Estimated by a model fitted to DFT

corundum (Al2O3), Ge occupying one Al site next to P substituting for Al by ML-predicted HSE06 (remark: shallow levels aren't counted) => thermodynamic charge transition level (+1/-1) from the valence band 5.29 eV